Surrogate-model predictions

## monoclinic HfO<sub>2</sub> (P2<sub>1</sub>/c), vacancy–Li defect pair (V<sub>Hf</sub>–Li<sub>Hf</sub>)
estimated HSE06 hybrid DFT results
remark: shallow levels aren't counted
transition level ε(-7/-5) measured from the VBM: 2.89 eV